Values estimated by a neural network for possibly hypothetical materials.

Task: estimate the ML-r²SCAN+U result for MnO(TeO<sub>4</sub>) (#8).
Answer: bulk modulus K 98 GPa

Task: estimate the ML-r²SCAN+rVV10 result for Na<sub>16</sub>TiSi<sub>7</sub>Hg<sub>8</sub>O<sub>32</sub> (#2).
Answer: E<sub>form</sub> -2.04 eV atom⁻¹

Q: What does ML-r²SCAN give for Mn<sub>6</sub>Sb<sub>4</sub>O<sub>12</sub>Se<sub>3</sub> (#227) (absolute temperature 300 K)?
A: The isotopically pure lattice thermal conductivity is 1.43 W m-1 K-1.

Task: estimate the ML-r²SCAN result for the ZrO<sub>2</sub>–crystalline NbTaN<sub>2</sub> interface (remark: a learned potential made the glass; this method failed a lab check).
Answer: effective metal work function 3.89 eV

Task: estimate the ML-HSE06 on a learned potential's paths result for In vacancy (V<sub>In</sub>) diffusion in indium sulfide (In<sub>2</sub>S<sub>3</sub>) (#70) (ion charge: 3, path: the easiest).
Answer: E<sub>mig</sub> 0.98 eV

Task: estimate the ML-r²SCAN+rVV10 with HSE06 band edges result for the Re(0001)–fluorite-structured CaF<sub>2</sub>(110) interface.
Answer: n-type barrier height 4.12 eV

Task: estimate the ML-r²SCAN result for a (101)-oriented In<sub>3</sub>Te<sub>4</sub>MoAs<sub>2</sub>Au surface (#4) (from the bulk band edges).
Answer: ionization potential (IP) 5.00 eV

Task: estimate the ML-r²SCAN+rVV10 with HSE06 band edges result for a S dopant on an As site (S<sub>As</sub>) in Ba<sub>3</sub>As<sub>14</sub> (#14) (under the most favorable growth conditions for the defect) (remark: further charges may be stable).
Answer: midgap formation energy 1.52 eV

Q: What does ML-r²SCAN+rVV10 give for PtAs4 (Ccce)?
A: The bulk modulus K is 111 GPa.

Task: estimate the ML-DD-r²SCANH with spin-orbit coupling result for La<sub>2</sub>ZnO<sub>4</sub> (#62).
Answer: estimated VBM–CBM gap 5.54 eV

Task: estimate the ML-HSE06+D3 result for ordered CdTe<sub>0.25</sub>S<sub>0.75</sub> (#31).
Answer: estimated VBM–CBM gap 1.91 eV

Q: What does ML-HSE06 give for As on Se's site in Se (P3121) (remark: further charges may be stable)?
A: The (0/−) thermodynamic transition level above the valence band edge is 0.57 eV.